Provenance: each value below was estimated by a machine-learned model emulating the named method, and none was calculated or measured. Some random noise has been added.

We report the ML-predicted HSE binding energy (neutral pair relative to its separate neutral parts, positive if bound) for one tin atom in place of a host Mo atom directly beside arsenic occupying one Mo site in 1L MoS2 as 1.0 eV.
ML-predicted r²SCAN dopant segregation energy (best interface site relative to the semiconductor interior, negative if the interface is preferred) for an extra tantalum atom between lattice sites at the plane of contact between WSi2 and Si (001) (remark: an idealized interface): -2.85 eV.
Within the ML-predicted HSE approximation, the pair binding energy for neutral pair from neutral constituents (energy cost of separating the pair) for the Hf-Fe pair (Hf_i–Fe_i) in magnesia takes the value about 4.47 eV.
Next is the iron interstitial where C49-TiSi2 meets Ge (110) (remark: an idealized interface), where ML-predicted r²SCAN puts the energy of segregation (dopant at the optimal interface site minus dopant in the semiconductor) at -4.04 eV.
Q: What is the ML-predicted HSE pair binding energy for neutral defects (isolated defects minus complex) for Sb on Al's site next to Sb on O's site in theta-Al2O3 (C2/m)? A: 4.9 eV.
Modelling the chlorine interstitial at the plane of contact between Ta2B and Si (001) (remark: an idealized interface) with ML-predicted r²SCAN, one finds that the segregation energy is -2.5 eV.
Note on an interstitial lithium atom bound to a single Se4V defect in α-germanium: interstitial trapping energy (energy before capture minus energy after, neutral charge states throughout) with ML-predicted HSE is 1.3 eV.
System: the cobalt interstitial bound to a complex of one vacancy and two N on adjoining lattice sites in Si-I (remark: all defects neutral); functional: ML-predicted HSE; incremental interstitial binding energy: 1.9 eV.
